Surrogate-model predictions

| Compound | Method | Remark | Result |
|---|---|---|---|
| TiO2 (100) [P42/mnm] on tetragonal AgAlSe2 (101) | estimated r²SCAN+rVV10 | - | work of separation (WoS) 0.5 J/m² |
| cubic GaAs (100) on cubic C (100) | estimated r²SCAN+rVV10 | - | work of separation (WoS) 3.6 J/m² |
| tetragonal CuGaS2 (101) on rhombohedral BaSiF6 (11-20) | estimated r²SCAN+rVV10 | - | work of separation (WoS) 0.25 J/m² |
| interface between Al (001) and Zr-terminated orthorhombic perovskite-type SrZrO3 (101) | estimated r²SCAN+rVV10 | this method failed a lab check: a work of adhesion's change between two substrates | interfacial cleavage energy 1.43 J/m² |
| cubic TiIr3 (110) on orthorhombic YAlO3 (100) | estimated r²SCAN+rVV10 | this method failed a lab check: work of separation | work of separation (WoS) 2.58 J/m² |
| Immm Na2PtO2(010) on Pm-3m Na3OCl(100) | estimated r²SCAN+rVV10 | - | work of separation (WoS) 0.96 J/m² |
| tetragonal RbN3 (001) on orthorhombic BaCeO3 (010) | estimated r²SCAN+rVV10 | - | work of separation (WoS) 0.76 J/m² |
| Fm-3m CdF2(111) on P63mc ZnO(0001)A | estimated r²SCAN+rVV10 | - | work of separation (WoS) 1.48 J/m² |
| rhombohedral AgScO2 (01-12) on SiC (100) [F-43m] | estimated r²SCAN+rVV10 | - | work of separation (WoS) 2.65 J/m² |
| orthorhombic Nb3B4 (001) on cubic SrS (100) | estimated r²SCAN+rVV10 | this method failed a lab check: work of separation | work of separation (WoS) 0.98 J/m² |
| orthorhombic Y3Ge5 (001) on tetragonal WSi2 (101) | estimated r²SCAN+rVV10 | - | work of separation (WoS) 2.16 J/m² |
| P213 PtAl(110) on P4/mmm SrNb4O6(001) | estimated r²SCAN+rVV10 | - | work of separation (WoS) 2.06 J/m² |
| cubic Nb3Sn (100) on rhombohedral SbI3 (0001) | estimated r²SCAN+rVV10 | this method failed a lab check: work of separation | work of separation (WoS) 1.51 J/m² |
| Fm-3m Rh(111) on Cmcm TaB(111) | estimated r²SCAN+rVV10 | - | work of separation (WoS) 5.39 J/m² |
| orthorhombic Pt2Ge3 (100) on perovskite Ti3AlC (100) | estimated r²SCAN+rVV10 | - | work of separation (WoS) 3.66 J/m² |
| cubic La (111) on rutile CoF2 (100) | estimated r²SCAN+rVV10 | this method failed a lab check: work of separation | work of separation (WoS) 2.98 J/m² |
| P63/mmc Hf(0001) on R-3m CaCN2(11-20) | estimated r²SCAN+rVV10 | this method failed a lab check: work of separation | work of separation (WoS) 1.6 J/m² |
| F-43m ZnSe(110) on Fm-3m Mg2Ge(110) | estimated r²SCAN+rVV10 | - | work of separation (WoS) 0.69 J/m² |
| hexagonal Hf (10-11) on rhombohedral Bi3Se4 (0001) | estimated r²SCAN+rVV10 | - | work of separation (WoS) 3.29 J/m² |
| cubic LiBr (110) on pyrochlore Ca2Nb2O7 (110) | estimated r²SCAN+rVV10 | - | work of separation (WoS) 0.56 J/m² |
| palmierite-type Sr3V2O8 (0001) on cubic SrTe (100) | estimated r²SCAN+rVV10 | - | work of separation (WoS) 0.67 J/m² |
| tetragonal NbAs (103) on tetragonal Ba2HfS4 (110) | estimated r²SCAN+rVV10 | this method failed a lab check: work of separation | work of separation (WoS) 0.75 J/m² |
| tetragonal CuAu (101) on TaN (10-10) [P-62m] | estimated r²SCAN+rVV10 | - | work of separation (WoS) 2.94 J/m² |
| hexagonal Be (0001) on fcc Pt (100) | estimated r²SCAN+rVV10 | - | work of separation (WoS) 5.28 J/m² |